Output of a DFT surrogate for possibly hypothetical materials

[ML-r²SCAN+rVV10] Ni(111)–Mo-terminated MoC(0001) (tungsten carbide structure) interface (remark: this method failed a lab check): reversible work per unit area to separate the interface into two free surfaces = 5.02 J m-2
[ML-r²SCAN] amorphous Ni52P35Zr13 (remark: a learned potential made the glass): ρ = 6.80 g/cm3
[ML-r²SCAN] SnRbF5 (C2/c, No. 15): hole effective mass = 16.2 m₀
[ML-r²SCAN] KOH (Cmc2_1, No. 36), (010) slab: surface formation energy = 0.22 J m-2
[ML-r²SCAN+rVV10 with HSE06 band edges] Fm-3m ScSb(100) on P63/mmc LiO(10-10) (remark: this method failed a lab check): Ec − EF at the interface = 2.52 eV
[ML-r²SCAN] Sb4OsPd2Pt4 (Pmma, No. 51): free-carrier plasma frequency = 3.32 eV
[ML-HSE] Ti2Br3Cl3 (P3m1, No. 156): estimated bandgap energy = 2.36 eV
[ML-r²SCAN+rVV10] tetragonal PbTiO3(100)/rock-salt LiF(100) interface (remark: this method failed a lab check): work per unit area to separate the interface into two free surfaces = 1.00 J m-2
[ML-r²SCAN+rVV10] Ni(001)–MoO3(100) (molybdite structure) interface (remark: this method failed a lab check): reversible work per unit area to separate the interface into two free surfaces = 1.42 J m-2
[ML-DD-RSH-CAM] AlReSi (Fdd2, No. 43), Cr_Si (remark: further charges may be stable): E(1-/0) - E_VBM = 0.31 eV
[ML-r²SCAN] Ni4Co3FeIn18Tl6 (R3m, No. 160), (01-18) slab: surface formation energy = 0.68 J m-2
[ML-r²SCAN with HSE06 band edges] interface between BePd and AlN(000-1) (remark: this method failed a lab check): Ec − EF at the interface = 2.52 eV